Estimates, from a fitted model

# ML-estimated band gap [eV]; ML-estimated room-temperature thermal conductivity [W/(m K)]; ML-estimated Debye temperature [kelvin]
BaDy1.17Tm0.83CuO5 (Pnma) is 2.2 1.92 386
RbEuSiS4 (P2_1, No. 4) is 1.8 1.25 210
CsSn0.7Ge0.3Br3 is 1.9 0.418 136
CsNdZnS3 is 3.2 1.01 216
In2Te3O12 is 3.0 7.5 409
AgFe2I7 (Fd-3m) is 2.3 0.64 115
La2SO5 is 5.3 3.04 362
KSc(SO4)2 (P2/c, No. 13) is 6.0 2.95 386